Learned estimates of DFT results for materials that may not exist (not first-principles results):

| compound | symmetry | case | theory | remark | transition level above valence band (+1/0) [eV] |
|---|---|---|---|---|---|
| C14H13N5O5 | P-1 | Cl substituting for O (Cl_O) | ML-HSE06 hybrid DFT | further charges may be stable | 0.91 |
| Sc3CuGeSe7 | P63 | Cu vacancy | ML-r2SCAN with HSE06 band edges | further charges may be stable | 0.09 |
| Zn3V2O18P4 | Fmm2 | Tm substituting for Zn (Tm_Zn) | ML-r2SCAN with HSE06 band edges | further charges may be stable; 4f levels left out | 2.55 |
| GaAlCl6 | P-31m | Se on Cl's site | ML-HSE06 hybrid DFT | further charges may be stable | 1.99 |
| luzonite-type Ga3InAs4 | - | Ti substituting for Ga (Ti_Ga) | ML-HSE06 hybrid DFT | further charges may be stable | 0.36 |
| GeSiC2 | Pmc21 | Si self-interstitial (Si_i) | ML-r2SCAN with HSE06 band edges | further charges may be stable | 2.37 |
| barium strontium oxide (Ba2SrO3) | Immm | La substituting for Ba (La_Ba) | ML-HSE06 hybrid DFT | further charges may be stable | 3.60 |
| AZTS | I-4 | Zn-on-Ag antisite (Zn_Ag) | ML-HSE06 hybrid DFT | further charges may be stable | 1.64 |
| RhGeTe | Pbca | Br substituting for Te (Br_Te) | ML-HSE06 hybrid DFT | further charges may be stable | 0.59 |
| tungsten(IV) sulfide | P63/mmc | Au substituting for S (Au_S) | ML-r2SCAN+rVV10 with HSE06 band edges | further charges may be stable | 0.20 |
| potassium lithium neptunium sulfide (K2Li2NpS4) | C2/m | Ag substituting for S (Ag_S) | ML-r2SCAN+rVV10 with HSE06 band edges | further charges may be stable | 1.63 |
| Zn4As6N12S | I-43m | C substituting for N (C_N) | ML-HSE06 hybrid DFT | further charges may be stable | 0.45 |